This document contains no calculations or measurements, only machine-learned estimates of what each named method would give. Some random noise has been added.

With the surrogate r2SCAN functional, the interface segregation energy (lowest-energy interface site minus semiconductor bulk site) for an extra Ni atom between lattice sites at the interface of Ge(001) with an overlayer of amorphous Lu0.8Nb0.2O1.7 (remark: an idealized interface; a learned potential made the glass) works out to -0.3 eV.
For the CoSi/SiGe(001) heterointerface hosting an extra Zr atom between lattice sites (remark: an idealized interface), the segregation energy per dopant atom at the surrogate r2SCAN level of theory is -2.9 eV.
For interstitial Cu at the interface of Tl on Si(001) (remark: an idealized interface), the surrogate r2SCAN segregation energy (final minus initial energy as the dopant leaves the semiconductor interior for the best interface site) is about -1.6 eV.
The surrogate r2SCAN data give the segregation energy (dopant energy at the best interface site minus that inside the semiconductor) for RhSi on Si(001) with C occupying one Si site at the interface (remark: an idealized interface) as -1.4 eV.
Next is the Zn-on-Si substitution at the plane of contact between Be (hcp) and SiGe(001) (remark: an idealized interface), where surrogate r2SCAN puts the dopant segregation energy (positive if the dopant prefers the semiconductor interior to every interface site) at -0.9 eV.
For the TaB2 (AlB2 type)/SiGe(110) heterointerface hosting one Ru atom in an interstitial position (remark: an idealized interface), surrogate r2SCAN gives the interfacial dopant segregation energy as -1.87 eV.
Question: For one Ge atom in place of a host Si atom at the boundary between Si(001) and a film of Pd3B (remark: an idealized interface), what is the segregation energy (minimum dopant energy over interface sites minus its energy within the semiconductor) in surrogate r2SCAN? Answer: -0.1 eV.
The surrogate r2SCAN data give the segregation energy (minimum dopant energy over interface sites minus its energy within the semiconductor) for Al on the Si sublattice at the interface that Si(111) forms with CaGe2 (remark: an idealized interface) as 0.0 eV.
For the vanadium interstitial at the SiGe(110) face beneath a layer of TiSi2 (C54) (remark: an idealized interface), surrogate r2SCAN gives the interfacial dopant segregation energy as -1.80 eV.
Here the bulk-to-interface transfer energy (dopant energy at the best interface site minus that in the semiconductor) for an interface between Zn (hcp) and Si(001) containing B on the Si sublattice (remark: an idealized interface) is given by surrogate r2SCAN as about -0.22 eV.
Surrogate r2SCAN interfacial segregation energy for the Al interstitial located at the Si(001)/TiSb boundary (remark: an idealized interface): about -2.6 eV.
For a substitutional Te atom at the plane of contact between YCu2 (relaxed from COD 2310298) and Si(111) (remark: an idealized interface), the surrogate r2SCAN segregation energy per atom (most stable interface position minus a position inside the semiconductor) is about -2.4 eV.
With surrogate r2SCAN, the segregation energy (negative when the best interface site is more stable than a site inside the semiconductor) for substitutional C at the boundary between Si(001) and a film of Ti3Sb (remark: an idealized interface) is -1.21 eV.
The surrogate r2SCAN value of the interfacial segregation energy for an interstitial Mn atom at the NbSi2 (CrSi2 type)/Ge(110) interface (remark: an idealized interface) is about -3.27 eV.
If you need the dopant segregation energy for the Zn interstitial at the interface that Si(001) forms with Hf5Ge3 (remark: an idealized interface), surrogate r2SCAN gives -2.60 eV.
